Learned estimates of DFT results for possibly hypothetical materials (not simulated directly):

- InSe (space group P6_3/mmc, No. 194), Br_Se, optimal growth conditions for forming the defect: ML-r2SCAN+rVV10 with HSE06 band edges (remark: further charges may be stable) formation energy with Fermi level at valence band top (charge -1) 2.38 eV